Machine-learning estimates, not calculations

- rutile SnO2, Co interstitial neighboring a F interstitial: ML-predicted HSE06 binding energy (positive if they attract) (between neutral defects) 2.57 eV
- polar orthorhombic HfO2 (No. 29), F at the O position neighboring a Cr interstitial: surrogate HSE06 binding energy (positive if they attract) (F_O(-1) + Cr_i(-3) → F_O–Cr_i(-4)) 0.79 eV
- alpha-Al2O3 (No. 167), Hf at the Al position neighboring a C interstitial: ML-estimated HSE06 binding energy (positive if they attract) (Hf_Al(-1) + C_i(-2) → Hf_Al–C_i(-3)) 1.63 eV
- tetragonal SrTiO3 (I4/mcm), F on O's site next to P on Sr's site: ML-predicted HSE06 binding energy (positive if they attract) (F_O(+1) + P_Sr(+1) → F_O–P_Sr(+2)) 0.15 eV
- hexagonal La2O3 (P-3m1), Nb on La's site next to a vacancy of La: ML-predicted HSE06 (remark: shallow levels aren't counted) transition level below conduction band (-1/-2) 1.26 eV
- Si, migration of the La interstitial, q = +1: ML-predicted r2SCAN migration barrier 1.5 eV
- diamond (C), Al at a substitutional site neighboring Ga at a substitutional site: surrogate HSE06 binding energy (positive if they attract) (between neutral defects) 2.89 eV
- CdTe, migration of the C interstitial, q = 0: estimated HSE06 migration barrier 0.92 eV